C₂(AsO₄)₂(SO₄) (Cc) by ML-r²SCAN -> atomisation energy per atom 4.7 eV/atom
Pb₂Ta₄N₃ (P3̄m1) by ML-r²SCAN -> atomisation energy per atom 6.4 eV/atom
GaFe₃Sb₂P₂ (I4̄) by ML-r²SCAN+rVV10 -> atomisation energy per atom 3.9 eV/atom
RbAlP (P3̄m1) by ML-r²SCAN -> atomisation energy per atom 3.1 eV/atom
CaScTi₈PtN₇ (P6̄m2) by ML-r²SCAN -> atomisation energy per atom 6.3 eV/atom
ZnCdIn₂Si₃Sn₂As₆ (C2/c) by ML-r²SCAN -> atomisation energy per atom 3.2 eV/atom
GaSiO₄ (P2₁/c) by ML-r²SCAN -> atomisation energy per atom 5.4 eV/atom
RbCaBr₃ (Pnma) by ML-r²SCAN -> atomisation energy per atom 3.6 eV/atom
SrCaTi₂Sn₂O₁₀ (P2₁) by ML-r²SCAN+rVV10 -> atomisation energy per atom 6.0 eV/atom
Ca9Th3Sb3As7 (P63/m) by ML-r²SCAN+rVV10 -> atomisation energy per atom 4.5 eV/atom
MgGa₂Ge₂ (P3̄m1) by ML-r²SCAN+rVV10 -> atomisation energy per atom 3.2 eV/atom
K₂P₂Pb₃Se₇S (R3m) by ML-r²SCAN+rVV10 -> atomisation energy per atom 3.3 eV/atom